Formula, Functional, Remark, Result
"Ge0.5Si0.5/Si0.6875Ge0.25Sn0.0625, pseudomorphic on GaAs(110)", ML-HSE06 + SOC, this method failed a lab check, valence band step from Si0.6875Ge0.25Sn0.0625 to Si0.5Ge0.5 0.1 eV
Al0.875Ga0.125As0.3125Sb0.6875/Al0.5625Ga0.4375As0.3125Sb0.6875 on Hg0.5625Mg0.4375S(001), ML-HSE06 + SOC, this method failed a lab check, valence band step from Al0.5625Ga0.4375As0.3125Sb0.6875 to Al0.875Ga0.125As0.3125Sb0.6875 -0.1 eV
Cd0.9375Mg0.0625S0.5Se0.5/Hg0.25Mg0.75S0.625Te0.375 on MgSe0.8125Te0.1875(001), ML-HSE06 + SOC, this method failed a lab check, valence band step from Hg0.25Mg0.75S0.625Te0.375 to Cd0.9375Mg0.0625S0.5Se0.5 -0.4 eV
"Ga0.625Al0.375As/Ga0.875Al0.125As, pseudomorphic on GaAs(001)", ML-HSE06 + SOC, this method failed a lab check, valence band step from Al0.125Ga0.875As to Al0.375Ga0.625As -0.1 eV